{"compound": "LiBaNaSiTe4", "space_group": "I-4", "system": "(100) surface", "method": "ML-DFT-r2SCAN", "IP [eV]": 5.58}
{"compound": "RbKH2Br4", "space_group": "I422", "system": "(101) surface", "method": "ML-r2SCAN+rVV10", "IP [eV]": 6.60}
{"compound": "(100)-oriented BiLiSe₂ surface", "space_group": "#43", "method": "ML-r2SCAN+rVV10", "IP [eV]": 5.18}
{"compound": "(0001)-oriented SnMg₃O surface", "space_group": "#166", "method": "ML-DFT-r2SCAN", "IP [eV]": 3.98}
{"compound": "(104)-oriented LiBO₂ surface", "space_group": "#92", "method": "ML-DFT-r2SCAN", "IP [eV]": 6.49}
{"compound": "(101̄2)-oriented Fe₂Sr₃TeO₉ surface", "space_group": "#164", "method": "ML-r2SCAN+U", "IP [eV]": 5.69}
{"compound": "(130)-oriented PbBa₄O₅ surface", "space_group": "#79", "method": "ML-DFT-r2SCAN", "IP [eV]": 3.26}
{"compound": "AlGeO3", "space_group": "C2/c", "system": "(11-1) surface", "method": "ML-DFT-r2SCAN", "IP [eV]": 6.76}
{"compound": "(100)-oriented AuCsNa₂O₂ surface", "space_group": "#69", "method": "ML-DFT-r2SCAN", "IP [eV]": 2.60}
{"compound": "(010)-oriented Ba₃As₄ surface", "space_group": "#43", "method": "ML-DFT-r2SCAN", "IP [eV]": 3.07}
{"compound": "(100)-oriented MgLi₂Cl₄ surface", "space_group": "#227", "method": "ML-r2SCAN+rVV10", "IP [eV]": 7.91}
{"compound": "(001)-oriented Re₂CuBa₄O₁₂ surface", "space_group": "#12", "method": "ML-DFT-r2SCAN", "IP [eV]": 4.20}
{"compound": "Rb2Ti2ZnCdAs4", "space_group": "P2", "system": "(110) surface", "method": "ML-DFT-r2SCAN", "IP [eV]": 3.26}
{"compound": "(010)-oriented Ga₂GeO₅ surface", "space_group": "#55", "method": "ML-DFT-r2SCAN", "IP [eV]": 7.93}
{"compound": "(100)-oriented LiSbBr₄ surface", "space_group": "#13", "method": "ML-r2SCAN+rVV10", "IP [eV]": 6.87}
{"compound": "(101)-oriented PtPb₂O₆ surface", "space_group": "#58", "method": "ML-DFT-r2SCAN", "IP [eV]": 6.60}
{"compound": "(101)-oriented olivine-type ScLiSiO₄ surface", "method": "ML-r2SCAN+rVV10", "IP [eV]": 5.70}
{"compound": "(112̄0)-oriented V₂Al₄O₁₁ surface", "space_group": "#150", "method": "ML-DFT-r2SCAN", "IP [eV]": 7.80}
{"compound": "Mg2Ti4Sn5O17", "space_group": "R-3m", "system": "(01-12) surface", "method": "ML-DFT-r2SCAN", "IP [eV]": 5.55}
{"compound": "Dy3CuGeSe7", "space_group": "P63", "system": "(11-20) surface", "method": "ML-DFT-r2SCAN", "remark": "4f levels left out", "IP [eV]": 4.70}
{"compound": "(102)-oriented SnCdAsP surface", "space_group": "#24", "method": "ML-DFT-r2SCAN", "IP [eV]": 5.24}
{"compound": "(201)-oriented GeS₂ surface", "space_group": "#137", "method": "ML-r2SCAN+rVV10", "IP [eV]": 6.15}
{"compound": "(100)-oriented Ta₇Zn₆HfO₂₂ surface", "space_group": "#5", "method": "ML-DFT-r2SCAN", "IP [eV]": 4.31}
{"compound": "(111)-oriented B surface", "space_group": "#227", "method": "ML-DFT-r2SCAN", "IP [eV]": 5.61}
{"compound": "(100)-oriented AgCs₈I₇F₄₈ surface", "space_group": "#14", "method": "ML-DFT-r2SCAN", "IP [eV]": 7.25}
{"compound": "(0001)-oriented Sc₂SrSb₂O₇ surface", "space_group": "#155", "method": "ML-DFT-r2SCAN", "IP [eV]": 5.01}
{"compound": "(100)-oriented VLuO₄ surface", "space_group": "#125", "method": "ML-DFT-r2SCAN", "IP [eV]": 7.73}
{"compound": "(111)-oriented MgNd₂GeSe₆ surface", "space_group": "#14", "method": "ML-r2SCAN+rVV10", "remark": "4f levels left out", "IP [eV]": 5.72}
{"compound": "(110)-oriented WScN₃ surface", "space_group": "#15", "method": "ML-DFT-r2SCAN", "IP [eV]": 5.91}
{"compound": "(0001)-oriented Ga₂Lu₄O₉ surface", "space_group": "#165", "method": "ML-DFT-r2SCAN", "IP [eV]": 5.60}
{"compound": "CuHfMoS4", "space_group": "Imma", "system": "(211) surface", "method": "ML-r2SCAN+rVV10", "IP [eV]": 5.15}
{"compound": "(0001)-oriented RbNi₂GeVO₇ surface", "space_group": "#148", "method": "ML-r2SCAN+U", "IP [eV]": 3.98}